# Estimates from a network trained on simulations for materials that may not exist (not calculations)

We ran ML-r²SCAN on CsYbP2O7 in P21/c and found that its modulus of rigidity (G) is 27.9 GPa.
We ran ML-r²SCAN+rVV10 on SiAs₂Se₅ in P6₃/mmc, No. 194 and found that its modulus of rigidity (G) is 13.0 GPa.
We ran ML-r²SCAN on Al₃TlAg₂S₆ in P6₃/mmc, No. 194 and found that its modulus of rigidity (G) is 20.0 GPa.
When ErMgSc₄ in F4̄3m, No. 216 is calculated with ML-r²SCAN, the modulus of rigidity (G) is 27.4 GPa.
When AgCuTa₂O₆ in R3, No. 146 is calculated with ML-r²SCAN, the modulus of rigidity (G) is 51 GPa.
We ran ML-r²SCAN+rVV10 on MnScCrTe₄ in Imma, No. 74 and found that its modulus of rigidity (G) is 19.2 GPa.
We ran ML-r²SCAN on Li₃CeRh₂F₁₂ in Pc, No. 7 and found that its modulus of rigidity (G) is 29.8 GPa.
When Hf₄Se in Cmce, No. 64 is calculated with ML-r²SCAN, the modulus of rigidity (G) is 55 GPa.